# Learned estimates of DFT results for known or invented materials (not first-principles results)

1. K2Y18In21 intermetallic in C2/m: ML-r2SCAN+rVV10 estimated E_g 0.00 eV
2. BaSrSc8Se14 (barium strontium scandium selenide) in Pc: ML-HSEsol static relative permittivity 21.8
3. La5Sn2AsP in R-3m: ML-r2SCAN+rVV10 formation energy per atom -1.25 eV/atom
4. ThFeSi3 in I4mm: ML-r²SCAN estimated E_g 0.00 eV
5. In0.9375Al0.0625P–Al0.375Ga0.625Sb heterointerface, coherently strained to (001)-oriented In0.5625Ga0.4375As: ML-HSE06 + spin-orbit coupling (remark: this method failed a lab check) CBM of Al0.375Ga0.625Sb relative to In0.9375Al0.0625P 0.55 eV
6. BL NaNbCl6: ML-r2SCAN+rVV10 (remark: this method failed a lab check) W_sep 0.219 J m-2
7. ZrRh2Pd2 intermetallic in Cmmm: ML-r²SCAN formation energy per atom -0.57 eV/atom
8. AgMgPaO4 in Imma, Ag migration by the interstitial mechanism, charge: 1, path: the easiest: ML-r2SCAN+U on a learned potential's paths migration barrier 0.13 eV
9. amorphous Hf56Zr31La13 oxide: ML-r2SCAN+rVV10 (remark: a learned potential made the glass) mass density 7.79 g/cm3
10. Mn2Zn7Ni7 in I4/mmm: ML-r²SCAN (remark: without LO-TO splitting) highest phonon wavenumber at q = 0 (without LO–TO splitting) 273 cm^-1
11. brownmillerite-type Sr2MnAlO5, temp. 300 K: ML-r2SCAN+U lattice thermal conductivity κ_pure of isotopically pure material 3.16 W/m-K
12. Ti2Au3Mg intermetallic in P-3m1: ML-r²SCAN ω_p 2.88 eV
13. ScO2 in P-3m1: ML-r2SCAN+U and r2SCAN+U+rVV10 high-frequency dielectric constant 4.02
14. BL MnCl2: ML-r2SCAN+rVV10 (remark: this method failed a lab check) W_sep 0.188 J m-2
15. Y6Pt2Te3Se in C2/m: ML-r2SCAN+rVV10 ω_p 2.12 eV
16. Si3Te4 in R-3m: ML-r2SCAN+rVV10 estimated E_g 0.00 eV
17. NdB3C3 in R-3c, (0001)-oriented surface: ML-r²SCAN work function 2.20 eV
18. SrPtMg2 intermetallic in Cmcm, (111)-oriented surface: ML-r2SCAN+rVV10 γ_surf 0.87 J m-2
19. SrTiO3–AgSbO3 heterointerface, coherently strained to (001)-oriented BiGa0.75Sc0.25O3: an ML model of a dielectric-dependent hybrid + spin-orbit coupling (remark: this method failed a lab check) CBM of AgSbO3 relative to SrTiO3 -2.10 eV
20. Bi8In3IrSb3AsO28 in P1, (011)-oriented surface: ML-r²SCAN γ_surf 0.75 J m-2
21. Sr0.5Pb0.5SnO3–CaHfO3 heterointerface, coherently strained to (001)-oriented KTa0.25Nb0.75O3: an ML model of a dielectric-dependent hybrid + spin-orbit coupling (remark: this method failed a lab check) CBM of CaHfO3 relative to Sr0.5Pb0.5SnO3 2.43 eV
22. Ba4AuZn intermetallic in P4/mmm: ML-r2SCAN+rVV10 estimated E_g 0.00 eV
23. non-crystalline gallium-arsenic-tellurium-selenium (14 at.% Ga, 19 at.% As, 54 at.% Te and 13 at.% Se): an ML model of a learned potential mass density 5.24 g/cm3
24. SnBi2Te8Se2 in P-4m2: ML-vdW-DF3-opt2 formation energy per atom -0.09 eV/atom